Estimated by a model fitted to DFT

At the ML-estimated r2SCAN+rVV10 level, trigonal SrMg2Sb2(0001) covered by rhombohedral RbTmS2(0001) shows a work of interfacial separation of 0.2 J m-2.
According to ML-estimated r2SCAN+rVV10, hexagonal Tc(0001) covered by face-centered cubic Ag(110) has a work of interfacial separation of 2.8 J m-2.
At the ML-estimated r2SCAN+rVV10 level, NaCl-type LaBi(100) covered by tetragonal NbRu(101) shows a work of interfacial separation of 2.2 J m-2.
According to ML-estimated r2SCAN+rVV10, orthorhombic WP2(010) covered by tetragonal Sn(100) has a work of interfacial separation of 1.2 J m-2.
At the ML-estimated r2SCAN+rVV10 level, hexagonal Ta2GaC(0001) covered by hexagonal Tm(10-10) shows a work of interfacial separation of 3.7 J m-2.
According to ML-estimated r2SCAN+rVV10, cubic BeS(111)B covered by fcc Cu(111) (remark: this method failed a lab check: work of separation) has a work of interfacial separation of 1.2 J m-2.
According to ML-estimated r2SCAN+rVV10, rhombohedral Ba2NF(10-14) covered by B2 PrHg(110) (remark: this method failed a lab check: work of separation) has a work of interfacial separation of 1.1 J m-2.
According to ML-estimated r2SCAN+rVV10, CsCl-type TiRe(111) covered by hexagonal Be(10-10) has a work of interfacial separation of 4.9 J m-2.
At the ML-estimated r2SCAN+rVV10 level, CuAu(101) on ZnO(11−20) (wurtzite structure) (remark: this method failed a lab check: a work of adhesion's change between two substrates) shows a work of separation (WoS) of 1.2 J m-2.
At the ML-estimated r2SCAN+rVV10 level, Pd(111) on TiSi2(010) (C54 structure) (remark: this method has passed no lab check, and failed one on pairs that react) shows a work of separation (WoS) of 4.2 J m-2.
At the ML-estimated r2SCAN+rVV10 level, tetragonal Zr5Te4(100) covered by cubic TmMg(100) shows a work of interfacial separation of 1.6 J m-2.
At the ML-estimated r2SCAN+rVV10 level, cubic FeNi3(100) covered by face-centered cubic Au(111) shows a work of interfacial separation of 3.5 J m-2.
At the ML-estimated r2SCAN+rVV10 level, anticotunnite Cs2S(100) covered by monoclinic BiVO4(010) shows a work of interfacial separation of 0.5 J m-2.
According to ML-estimated r2SCAN+rVV10, monoclinic Ta2O5(100) covered by tetragonal Nb5Si3(101) (remark: this method failed a lab check: work of separation) has a work of interfacial separation of 2.3 J m-2.
According to ML-estimated r2SCAN+rVV10, quartz-type AlAsO4(0001) covered by hexagonal Zr3Al3C5(0001) (remark: this method failed a lab check: work of separation) has a work of interfacial separation of 3.1 J m-2.
According to ML-estimated r2SCAN+rVV10, orthorhombic FeP2(101) covered by tetragonal Sr3Ti2O7(001) has a work of interfacial separation of 1.2 J m-2.